Surrogate-model predictions for possibly hypothetical materials:

ML-r2SCAN meta-GGA run on a-Cr76B24 (remark: a learned potential made the glass) finished: formation energy = 0.22 eV/atom
ML-rev-vdW-DF2 run on Hf2ZrSe (space group Cmcm) finished: estimated E_g = 0.00 eV
ML-r2SCAN+rVV10 run on NiIrGa2 (space group C2/m) finished: E_f = -0.40 eV/atom
ML-r2SCAN meta-GGA run on Ho2Ni3B6 (space group Cmmm) (remark: without LO-TO splitting) finished: maximum zone-center phonon frequency (no LO-TO splitting) = 908 cm^-1
ML-r2SCAN meta-GGA run on SrGa2CuS5 (space group P-42m) finished: estimated E_g = 0.00 eV
ML-r2SCAN+rVV10 run on Pm-3m YAg(100) on P63/mcm Ti5Si3(10-10) (remark: this method failed a lab check) finished: separation work = 3.11 J/m^2
ML-r2SCAN meta-GGA run on Na2ScF5(061) surface (space group Cmcm) finished: ionization energy = 8.35 eV
ML-r2SCAN+rVV10 with HSE06 band edges run on monolayer GaTe/VS2 interface (remark: this method failed a lab check) finished: n-type barrier height = 1.61 eV